Estimated by a model fitted to DFT

Within ML-predicted r2SCAN+rVV10, the ε-Ni3N(0001)/hexagonal Ti2GaC(0001) interface is found to have a W_sep of 5.79 J/m2.
cadmium(0001) on tungsten disilicide (110) (molybdenum disilicide structure) was studied in ML-predicted r2SCAN+rVV10 (remark: this method has passed no lab check, and failed one on pairs that react), where its W_sep equals 1.54 J/m2.
the Fe2P-type palladium silicide (0001)/L12 TmIn3(110) interface was studied in ML-predicted r2SCAN+rVV10, where its W_sep equals 2.45 J/m2.
Within ML-predicted r2SCAN+rVV10, platinum(001) on dimolybdenum nitride (100) (anti-anatase structure) (remark: this method has passed no lab check, and failed one on pairs that react) is found to have a W_sep of 4.28 J/m2.
Within ML-predicted r2SCAN+rVV10, Fm-3m Pd(111) on P63/mmc InGaO3(0001) (remark: this method failed a lab check: work of separation) is found to have a W_sep of 1.19 J/m2.
Within ML-predicted r2SCAN+rVV10, Im-3m Ta(100) on C2/m SrBi2O4(100) (remark: this method failed a lab check: work of separation) is found to have a W_sep of 2.07 J/m2.
Within ML-predicted r2SCAN+rVV10, the face-centered cubic palladium(100)/tetragonal V3B2(201) interface is found to have a W_sep of 4.79 J/m2.
Within ML-predicted r2SCAN+rVV10, the L12 TmIn3(111)/hexagonal vanadium aluminum carbide (10-10) interface is found to have a W_sep of 1.86 J/m2.
the orthorhombic Ru5Si3(110)/B2 PrHg(110) interface was studied in ML-predicted r2SCAN+rVV10, where its W_sep equals 3.45 J/m2.
the tetragonal AlGaAs2(100) [zincblende (110)]/cubic sodium fluoride (100) interface was studied in ML-predicted r2SCAN+rVV10, where its W_sep equals 0.49 J/m2.
the cubic ScPt(110)/tetragonal tin dioxide (110) interface was studied in ML-predicted r2SCAN+rVV10 (remark: this method failed a lab check: work of separation), where its W_sep equals 2.36 J/m2.
the D03 LaMg3(100)/orthorhombic hafnium pentatelluride (010) interface was studied in ML-predicted r2SCAN+rVV10, where its W_sep equals 1.79 J/m2.
Within ML-predicted r2SCAN+rVV10, P63/mmc Mg(10-10) on Cmcm ScGe(111) is found to have a W_sep of 1.36 J/m2.
Within ML-predicted r2SCAN+rVV10, the hexagonal lanthanum(0001)/hexagonal cadmium(0001) interface is found to have a W_sep of 1.74 J/m2.
the trigonal tantalum hemicarbide (0001)/orthorhombic gadolinium aluminate (110) interface was studied in ML-predicted r2SCAN+rVV10 (remark: this method failed a lab check: work of separation), where its W_sep equals 2.12 J/m2.
the polar orthorhombic zirconia(110)/tetragonal AlInP2(100) [zincblende (110)] interface was studied in ML-predicted r2SCAN+rVV10, where its W_sep equals 1.74 J/m2.
Within ML-predicted r2SCAN+rVV10, R-3m PdCoO2(01-12) on P6/mmm LaZn5(0001) is found to have a W_sep of 2.47 J/m2.
P4/mbm Ta3B2(100) on P4mm BaTiO3(100) was studied in ML-predicted r2SCAN+rVV10 (remark: this method failed a lab check: work of separation), where its W_sep equals 3 J/m2.
Within ML-predicted r2SCAN+rVV10, the rhombohedral Bi4Se3(0001)/rhombohedral RbLaO2(0001) interface (remark: this method failed a lab check: work of separation) is found to have a W_sep of 0.33 J/m2.
Within ML-predicted r2SCAN+rVV10, the orthorhombic Ba2ZnBi2(110)/tetragonal Ba2ZnN2(110) interface is found to have a W_sep of 0.63 J/m2.
Within ML-predicted r2SCAN+rVV10, the cubic trimolybdenum silicide (100)/body-centered cubic tantalum(110) interface is found to have a W_sep of 4.78 J/m2.
Within ML-predicted r2SCAN+rVV10, P63/mmc Be(10-11) on Pnma IrGe(011) is found to have a W_sep of 2.92 J/m2.
C2/m Pt3Si(11-1) on P212121 BaGeO3(001) was studied in ML-predicted r2SCAN+rVV10 (remark: this method failed a lab check: work of separation), where its W_sep equals 1.29 J/m2.
the cubic VFeSb(110)/tetragonal PZT 50/50 (100) [perovskite (110)] interface was studied in ML-predicted r2SCAN+rVV10, where its W_sep equals 1.97 J/m2.
Within ML-predicted r2SCAN+rVV10, the cubic YMg(111)/indium monoselenide (0001) (P63/mmc) interface (remark: this method failed a lab check: work of separation) is found to have a W_sep of 2.26 J/m2.
the NaCl-type thorium monophosphide (100)/B1 sodium hydride (100) interface was studied in ML-predicted r2SCAN+rVV10 (remark: this method failed a lab check: work of separation), where its W_sep equals 0.51 J/m2.
Within ML-predicted r2SCAN+rVV10, the tetragonal molybdenum dioxide (100)/orthorhombic Ru2Si(010) interface is found to have a W_sep of 2.04 J/m2.
Within ML-predicted r2SCAN+rVV10, Im-3m V(100) on P21/m NbSe3(001) is found to have a W_sep of 3.33 J/m2.
the cubic TiRu(110)/orthorhombic cobalt digermanide (110) interface was studied in ML-predicted r2SCAN+rVV10, where its W_sep equals 3.97 J/m2.
Within ML-predicted r2SCAN+rVV10, the cubic PdCu3(110)/rhombohedral zinc hexafluorostannate (01-12) interface (remark: this method failed a lab check: work of separation) is found to have a W_sep of 0.65 J/m2.
the orthorhombic strontium bismuth tantalate (100)/tetragonal barium molybdate (001) interface was studied in ML-predicted r2SCAN+rVV10, where its W_sep equals 0.99 J/m2.
Within ML-predicted r2SCAN+rVV10, the cubic LuRh2(100)/tetragonal AgYTe2(001) interface (remark: this method failed a lab check: work of separation) is found to have a W_sep of 1.67 J/m2.